# Values estimated by a neural network for possibly hypothetical materials

## tetragonal Zn2La11Si6N (I4mm), (001) surface plane
ML-GGA-PBEsol results
γ_surf: 0.74 J/m²

## largely disordered Mg/a-Al2O3 interface, interfacial oxygen 4.5 nm⁻²
ML-r²SCAN results
remark: a learned potential made the glass
unrelaxed interfacial separation energy per unit area: 2.79 J/m²